{"formula": "lanthanum sulfofluoride", "sg": "P6_3/mmc", "case": "substitutional bromine impurity at the sulfur site, defect formation energy minimized over growth conditions", "xc": "ML-r²SCAN with HSE06 band edges", "remark": "further charges may be stable", "defect formation energy at mid-gap [eV]": -0.99}
{"formula": "Si18Te62S20 glass (at.%)", "xc": "ML-r²SCAN with HSE06's shift", "remark": "a learned potential made the glass; this method failed a lab check", "estimated band gap energy by the Tauc method [eV]": 0.75}
{"formula": "ScSb3Te6", "sg": "Pm", "xc": "ML-r²SCAN+rVV10", "compression modulus [GPa]": 28.1}
{"formula": "a-ZrO2/Sc3Be interface", "xc": "ML-r²SCAN", "remark": "a learned potential made the glass", "work of separation with slabs frozen at the interface geometry [J/m²]": 4.86}
{"formula": "C15H15NSe2", "sg": "P-1", "case": "(10-1) facet", "xc": "ML-r²SCAN", "ionisation energy [eV]": 4.76}
{"formula": "Fe2CuHg2S5", "sg": "C2/m", "xc": "ML-r²SCAN+rVV10", "E_f [eV atom⁻¹]": -0.33}
{"formula": "BaTe3 (101) covered by CuRhO2 (10-14)", "xc": "ML-r²SCAN+rVV10 with HSE06 band edges", "VBO (film relative to the substrate) [eV]": -0.30}
{"formula": "Sb3Hf2Te6", "sg": "Fddd", "xc": "ML-r²SCAN+rVV10", "compression modulus [GPa]": 44.7}
{"formula": "MgPtAu4Sc2O8", "sg": "C2/m", "xc": "ML-G0W0 with spin-orbit coupling", "estimated bandgap [eV]": 1.88}
{"formula": "a-HfO2/crystalline Ti3Ir interface", "xc": "ML-r²SCAN", "remark": "a learned potential made the glass; this method failed a lab check", "Φm,eff [eV]": 3.71}
{"formula": "SrAg2SiSe4", "sg": "I-42m", "xc": "ML-revTPSS", "E_f [eV atom⁻¹]": -0.77}
{"formula": "La2IrCuGe4", "sg": "Amm2", "case": "(051) surface", "xc": "ML-r²SCAN", "WF [eV]": 3.85}
{"formula": "Li6Mg2Nb2In2O11", "sg": "C2", "xc": "ML-r²SCAN", "effective mass (holes) [mₑ]": 1.02}
{"formula": "a-Al2O3/In3Al interface", "xc": "ML-r²SCAN", "remark": "a learned potential made the glass; this method failed a lab check", "Φm,eff [eV]": 3.86}
{"formula": "BiOBr monolayer contacted by TiTe2", "xc": "ML-r²SCAN+rVV10", "unrelaxed interfacial cleavage energy [J/m²]": 0.22}
{"formula": "V4CuGaC2", "sg": "P-6m2", "xc": "ML-r²SCAN", "G [GPa]": 114}
{"formula": "TiTa2O7", "sg": "P63/mmc", "xc": "ML-r²SCAN", "εs": 42.0}
{"formula": "Cs14Ba6Zr7Te2Se24S", "sg": "C2/m", "case": "neutral vacant zirconium site, μ_Zr at the Zr-rich limit", "xc": "ML-r²SCAN", "ΔEf [eV]": 5.57}
{"formula": "TiVFe4Ge2", "sg": "P4/mmm", "xc": "ML-r²SCAN", "E_f [eV atom⁻¹]": -0.20}
{"formula": "Sb26Te41Se33 glass (at.%)", "xc": "ML-r²SCAN+D3", "remark": "a learned potential made the glass", "energy of formation per atom [eV atom⁻¹]": -0.03}
{"formula": "CaMn2Pd5", "sg": "P6_3/mmc", "xc": "ML-r²SCAN", "E_f [eV atom⁻¹]": -0.49}
{"formula": "ZnAlPS", "sg": "R3m", "case": "substitutional germanium impurity at the phosphorus site", "xc": "an ML model of the study of a defect (r²SCAN, against HSE06's band edges, with one trapped carrier's self-interaction removed)", "remark": "further charges may be stable", "formation energy of the defect with the Fermi level at mid-gap, under growth conditions that favour it [eV]": 1.07}
{"formula": "Ti4CoN2", "sg": "I4/mmm", "xc": "ML-r²SCAN", "plasma frequency [eV]": 3.07}
{"formula": "HfUZn2Fe3B3", "sg": "F-43m", "case": "(100) facet", "xc": "ML-r²SCAN", "surface formation energy [J/m²]": 2.08}